All results below come from a machine-learned surrogate that estimates what the named method would give; none is a calculation or measurement. Some random noise has been added.

Surrogate HSE06 puts the pairing energy (isolated neutral defects minus neutral pair, positive if bound) for an interstitial C atom immediately neighbouring Na at an interstitial site in In2O3 (Ia-3) at 0.3 eV.
As for the complex formed when Cl at an interstitial site joins the B4V cluster in germanium, the trap binding energy (last interstitial only, all species neutral, positive if trapped) with surrogate HSE06 comes out at 4.8 eV.
Surrogate HSE06 predicts the defect-pair binding energy (all species neutral, positive for attraction) for a single Ta atom replacing Si immediately neighbouring substitutional N on the Ge site in SiGe, ordered as zinc blende (the real alloy is random) to be 2.77 eV.
Density functional theory with surrogate HSE06 puts the neutral binding energy (referenced to the two isolated neutral defects, positive if pairing is favoured) for an extra Cr atom between lattice sites paired with an extra S atom between lattice sites at nearest-neighbour distance in ZrO2 at 3.5 eV.
Using surrogate HSE06, we find that the binding energy (neutral pair relative to its separate neutral parts, positive if bound) for Br on the Si sublattice with the W-on-Si substitution as its nearest neighbour in SiGe (F-43m) is 2.1 eV.
At the surrogate r2SCAN+rVV10 level, the relaxed work of adhesion for NiAl(110) on Sc-ended aluminium diboride-type ScB2(11-21) with F impurities at 1.1e15 cm⁻² between them (remark: this method has passed no lab check, and failed one on pairs that react) is 0.8 J/m2.
The surrogate HSE06 result for the defect-pair binding energy (all species neutral, positive for attraction) of Cr at a site normally held by Si with an interstitial W atom as its nearest neighbour in Si is 2.6 eV.
Estimated segregation energy per atom (most stable interface position minus a position inside the semiconductor) for one P atom in place of a host Si atom sitting between the RhGe film and the SiGe(110) surface (remark: an idealized interface) (surrogate r2SCAN): -1.17 eV.
Surrogate HSE06 puts the interstitial trapping energy for a vacant site bordered by three Se in substitutional positions in Si with one Li atom in an interstitial position attached (remark: all defects neutral) at 1.2 eV.
